Estimates for ideal, clean interfaces

At the estimated r²SCAN+rVV10 level, Zr3Al3C5 (0001) [P6_3/mmc]/K2PtCl6 (111) [Fm-3m] (remark: this method failed a lab check: work of separation) shows an ideal work of separation of 1.71 J m-2. At the estimated r²SCAN+rVV10 level, HfRu (100) [Pm-3m]/Sb (0001) [R-3m] shows an ideal work of separation of 2.65 J m-2. According to estimated r²SCAN+rVV10, YIr2 (110) [Fd-3m]/Ir (100) [Fm-3m] has an ideal work of separation of 4.69 J m-2. According to estimated r²SCAN+rVV10, Pm-3m TiIr3(100) on P-4m2 AlInAs2(001) [zincblende (100)] (remark: this method failed a lab check: work of separation) has an ideal work of separation of 2.61 J m-2. At the estimated r²SCAN+rVV10 level, the Al (111)/ZrO2 (100) (polar orthorhombic hafnia structure) interface (remark: this method failed a lab check: a work of adhesion's change between two substrates) shows an ideal work of separation of 1.26 J m-2. At the estimated r²SCAN+rVV10 level, ThRh3 (100) [Pm-3m]/NiSi (011) [Pnma] shows an ideal work of separation of 4.97 J m-2. At the estimated r²SCAN+rVV10 level, P4/nmm InBi(001) on Fm-3m Pb(110) shows an ideal work of separation of 0.64 J m-2. According to estimated r²SCAN+rVV10, Ba2BiSbO6 (0001) [R-3]/CaI2 (0001) [P-3m1] has an ideal work of separation of 0.23 J m-2.